Compound, Symmetry, System, Functional, Remark, Result
TiCO4, I41/amd, -, ML-r²SCAN, -, rigidity modulus 97 GPa
V(110) on Ga2O3(11−20) (corundum structure), -, -, ML-r2SCAN+rVV10 with HSE06 band edges, -, n-SBH 0.2 eV
Rh2Al3P, Fd-3m, (111) surface, ML-r²SCAN, -, meta-GGA (r2SCAN) adsorption energy for *Cl -1.8 eV
HgSbSe2Cl, P21/m, -, ML-HSE06+D3, -, electronic contribution to the dielectric constant 8
TaWSnP, Pmn21, -, ML-r2SCAN+rVV10, -, predicted band gap E_g 0.0 eV
Zr2Si/SiGe(110) interface, -, -, ML-r²SCAN, -, areal energy density of the interface 0.8 J/m2
Ba3O2At2, C2/m, "(131) facet, from the bulk band edges", ML-r2SCAN+rVV10, -, VBM depth below vacuum 4.3 eV
LaLiF4, I4/mcm, -, ML-HSE06, -, predicted band gap E_g 9.4 eV
SrLu2Te4, Pnma, -, ML-r2SCAN+rVV10, -, formation enthalpy -1.7 eV per atom
cadmium metasilicate (CdSiO3), R-3, -, ML-r2SCANh, -, ε(0) 11
Li2SrI4, Cmmm, (081) surface, ML-r2SCAN+rVV10, -, VBM depth below vacuum 6.4 eV
Ca3Bi6IrPt, P63/mmc, "neutral vacant Bi site, bismuth-rich environment", ML-r²SCAN, -, formation enthalpy 0.5 eV
CsNa2Li4B7O14, R-3m, -, ML-r²SCAN, without LO-TO splitting, highest optical phonon frequency at Γ 1466 cm-1
AuIr3B3, P63/m, -, ML-r²SCAN, -, predicted band gap E_g 0.0 eV
HfP2Se6, R3, 300 K, ML-r2SCAN+rVV10, -, isotopically pure lattice thermal conductivity 2.6 W/m·K
"non-crystalline Ge–Te–Se (30 at.% Ge, 58 at.% Te and 12 at.% Se)", -, -, ML-HSE06, a learned potential made the glass, predicted bandgap without tail states 1.3 eV